amorphous As81Al13Y6 oxide by ML-DFT-r2SCAN (remark: a learned potential made the glass) → estimated band gap Eg including band-tail states 3.42 eV
amorphous 37.4Al2O3·25.2La2O3·19.5TiO2·17.9SiO2 by ML-DFT-HSE06 (remark: a learned potential made the glass) → estimated band gap Eg including band-tail states 4.92 eV
amorphous 89.5SiO2·6.6Sc2O3·3.9Al2O3 by ML-DFT-HSE06 (remark: a learned potential made the glass) → estimated band gap Eg including band-tail states 5.89 eV
a-Y–Si–Mg–O–N (18.6 at.% Y, 17 at.% Si, 3.1 at.% Mg, 54 at.% O and 7.4 at.% N) by ML-DFT-r2SCAN (remark: a learned potential made the glass) → estimated band gap Eg including band-tail states 3.86 eV
a-Si0.93Al0.05Ta0.02O1.077N0.606 by ML-DFT-r2SCAN (remark: a learned potential made the glass) → estimated band gap Eg including band-tail states 3.17 eV
amorphous 96SiO2·4SrO by ML-DFT-HSE06 (remark: a learned potential made the glass) → estimated band gap Eg including band-tail states 5.88 eV
amorphous 75.9SiO2·17.1MgO·7Al2O3 by ML-DFT-HSE06 (remark: a learned potential made the glass) → estimated band gap Eg including band-tail states 5.70 eV
amorphous 48.9SiO2·33CaO·6.4La2O3·11.7MgO by ML-DFT-HSE06 (remark: a learned potential made the glass) → estimated band gap Eg including band-tail states 5.54 eV